# Estimates from a network trained on simulations for real and hypothetical materials (not simulated directly)

ML-r2SCAN+rVV10 gives orthorhombic francium potassium iodide (FrK₃I₄) (space group Cmmm, orthorhombic) an effective mass of a hole (m*h) of 2.3 m0.